Surrogate-model predictions

{"compound": "HfZrO4", "space_group": "Pc", "system": "complex of tantalum on the zirconium site and a cobalt atom at an interstitial site, an ordered alloy", "method": "estimated HSE06", "remark": "shallow levels aren't counted", "-1/-2 level relative to the VBM [eV]": 5.09}
{"compound": "α-quartz SiO2", "system": "oxygen vacancy paired with interstitial hydrogen", "method": "ML-predicted HSE06", "neutral-state association energy [eV]": 1.08}
{"compound": "rutile GeO2", "space_group": "P42/mnm", "system": "1NN complex of the Ni_Ge substitutional defect with one Sr atom in place of a host Ge atom", "method": "surrogate HSE06", "remark": "shallow levels aren't counted", "transition level above valence band (-2/-3) [eV]": 2.38}
{"compound": "monoclinic HfO2", "system": "H_i-Ni_i complex", "method": "ML-HSE06", "remark": "shallow levels aren't counted", "ε(+3/+2) − E_V [eV]": 2.08}